Learned estimates of DFT results for real and hypothetical materials

With ML-DFT (PBEsol), we obtain for Ca₄YIr [I4/m, tetragonal] an estimated band gap of 0.00 eV.

Calculations on Pd(001) on V-ended VB2(0001) (aluminium diboride structure) with ML-r2SCAN+rVV10 (remark: this method failed a lab check) yield an interface separation energy of 5.50 J/m2.

Calculations on GaSnBi [I4mm, tetragonal] with ML-r2SCAN+rVV10 yield a shear elastic modulus of 10.6 GPa.

Calculations on the (110) surface of La2CdS4 [Fd-3m] with ML-r2SCAN meta-GGA yield an E_surf of 0.61 J/m2.

Calculations on the (0001) surface of U₂Ni₇ [P3̄1m, trigonal] with ML-RPBE yield an adsorption energy of atomic hydrogen at the GGA-RPBE level of -0.55 eV.

With ML-r2SCAN meta-GGA, we obtain for amorphous Te79La15Sc6 oxynitride with 9% N (remark: a learned potential made the glass) a formation energy per atom of -1.75 eV per atom.

With ML-r2SCAN+rVV10, we obtain for the Mo (110)/SnO2-terminated BaSnO₃ (001) interface (remark: this method failed a lab check) an interface separation energy of 2.76 J/m2.

With ML-r2SCAN meta-GGA, we obtain for Mg3B2N4 [Immm] a CBM effective mass of 0.40 m_0.

Calculations on Co9Ge4B2 [P-3m1] with ML-r2SCAN meta-GGA yield an ωp of 2.22 eV.

With ML-DFT (PBEsol), we obtain for the (101) surface of BiGa₂O₅ [Pnnm, orthorhombic] an E_surf of 0.63 J/m2.

With ML-r2SCAN+rVV10, we obtain for glassy gallium-germanium-tellurium (26 at.% Ga, 7 at.% Ge and 67 at.% Te) (remark: a learned potential made the glass) a mass density of 5.38 g/cm3.

Calculations on the LaScS₃/KTa₀.₂₅Nb₀.₇₅O₃ heterojunction (substrate: BiScO₃(001)) with an ML model of a dielectric-dependent hybrid + SOC (remark: this method failed a lab check) yield a barrier height for holes going from LaScS₃ to KTa₀.₂₅Nb₀.₇₅O₃ of -0.05 eV.

With ML-r2SCAN with HSE06 band edges, we obtain for Si on Hf's site in Hf3GeO8 [I-42m] (remark: further charges may be stable) a (+1/0) thermodynamic transition level above the valence band edge of 0.99 eV.

Calculations on hexagonal TaS₂ (0001) on a cubic CdTe (110) substrate with ML-r2SCAN+rVV10 (remark: this method failed a lab check) yield a work of separation per unit area of 0.24 J/m2.

With ML-r2SCAN meta-GGA, we obtain for Ge in an hcp Co matrix (T = 450 K) a segregation free energy at grain boundaries (ΔF_seg) of -0.30 eV.

With ML-r2SCAN, quasi-harmonic to first order, we obtain for GaV₄Te₈ [P2/m, monoclinic] a r2SCAN-calculated average linear thermal expansivity at T = 300 K of 14.5 ×10⁻⁶ K⁻¹.